Crystal; Space group; Case; Method; Ionization potential [eV]
(001)-oriented monoclinic AsMg4P3 surface; P21; -; ML-r²SCAN+rVV10; 4.19
(11-20)-oriented trigonal Ca4MgO5 surface; P3m1; -; ML-r2SCAN; 3.94
(010)-oriented orthorhombic BaF4Fe surface; Cmc21; -; ML-r2SCAN; 3.69
(11-20)-oriented hexagonal MgS8SrW3 surface; P63mc; -; ML-r²SCAN+U; 5.07
LaFeO3; Pnma; (121) surface; ML-PBEsol; 5.28
(1-12)-oriented triclinic C16H16O14U surface; P-1; -; ML-r²SCAN+rVV10; 6.71
Sr3FeN3; P21/c; (100) surface; ML-r2SCAN; 1.82
orthorhombic Na3NbO4 (trisodium niobate); Pmn21; (010) surface plane; ML-r2SCAN; 5.40